Surrogate-model predictions

Im-3m Ta(110) covered by P6_3/mmc Pt2B(10-10) by ML-predicted r2SCAN+rVV10 → ideal work of separation (W_sep) 5 J m-2
Fm-3m NbN(100) covered by Fm-3m CoSi2(111) by ML-predicted r2SCAN+rVV10 → ideal work of separation (W_sep) 2.3 J m-2
Fd-3m Ca2Nb2O7(110) covered by I-42d ZnGeP2(110) by ML-predicted r2SCAN+rVV10 → ideal work of separation (W_sep) 0.8 J m-2
P2/c InTaO4(11-1) covered by Pbcn W2C(111) by ML-predicted r2SCAN+rVV10 (remark: this method failed a lab check: work of separation) → ideal work of separation (W_sep) 2.4 J m-2
Pnnm CrB4(001) covered by Fm-3m YH2(111) by ML-predicted r2SCAN+rVV10 → ideal work of separation (W_sep) 2.5 J m-2
R-3c LaCuO3(11-20) covered by Fm-3m Rh(110) by ML-predicted r2SCAN+rVV10 → ideal work of separation (W_sep) 3.1 J m-2
Ga(010) bonded to OsB2(110) by ML-predicted r2SCAN+rVV10 (remark: this method has passed no lab check, and failed one on pairs that react) → separation work 2.5 J m-2
Pmmn Cu3Ge(001) on P4/mmm BaNb4O6(001) by ML-predicted r2SCAN+rVV10 → ideal work of separation (W_sep) 1.3 J m-2
Pnma CaSc2O4(100) covered by Im-3m W(110) by ML-predicted r2SCAN+rVV10 (remark: this method failed a lab check: work of separation) → ideal work of separation (W_sep) 0.9 J m-2
Fm-3m LaS(100) covered by P2_1/c MoO2(010) by ML-predicted r2SCAN+rVV10 → ideal work of separation (W_sep) 1.9 J m-2
F-43m ZnS(100) covered by R-3m RbLaO2(10-14) by ML-predicted r2SCAN+rVV10 → ideal work of separation (W_sep) 1 J m-2
Fd-3m YIr2(111) covered by Fd-3m YRh2(111) by ML-predicted r2SCAN+rVV10 → ideal work of separation (W_sep) 4.9 J m-2